| Compound | Symmetry | Case | Functional | Formation energy [eV] |
|---|---|---|---|---|
| Zr2NTe | P63/mmc, no. 194 | neutral V(Te) center, Te-rich | ML-r²SCAN | 2.26 |
| CuAlGeSe4 | I-4, no. 82 | neutral V(Se) center, Se-rich | ML-B3LYP | 2.35 |
| SrTa8O14 | Pbam, no. 55 | neutral V(Ta) center, Ta-rich | ML-r²SCAN | 3.28 |
| YSbS4 | I-4 | neutral Sb vacancy, Sb-rich | ML-r2SCAN+rVV10 | 2.04 |